Estimated by a model fitted to DFT

Calculations on interstitial Co in charge state +2 in Al2O3 [C2/m] (θ-phase) with ML-predicted r2SCAN yield a long-range migration barrier of 0.46 eV.

With surrogate HSE06, we obtain for P_O with a neighbouring V_O [+1] in HfO2 (polar orthorhombic) a migration barrier of 1.7 eV.